# Approximate values from a learned model for possibly hypothetical materials (not calculations)

ML-r2SCAN + SOC gives Ti$_{2}$Ru$_{3}$As$_{2}$ [#160] a conduction-band spin splitting Δ$_{c}$ of 0 meV.
ML-r2SCAN + SOC gives Ba$_{2}$AcTaO$_{6}$ [#148] a conduction-band spin splitting Δ$_{c}$ of 0 meV.
ML-r2SCAN + SOC predicts that Rb$_{3}$Li$_{2}$SnAs$_{3}$ [#64] has a conduction-band spin splitting Δ$_{c}$ of 0 meV.
ML-r2SCAN + SOC gives Ge15H14O4 [P-1] a conduction-band spin splitting Δ$_{c}$ of 0 meV.